Neural-network predictions for materials that may not exist:

- CoMn3(PO4)3 [P-3m1]: ML-r²SCAN+U magnetization 0.010 T
- Ho2NiHg [Amm2]: ML-r²SCAN total density of states (TDOS) at EF 0.66 per eV per atom
- Rb2HgPdF6 [Fm-3m]: ML-r²SCAN conduction-band density-of-states effective mass 0.99 m0
- V5Se4 [I4/m]: ML-r²SCAN magnetization 0.001 T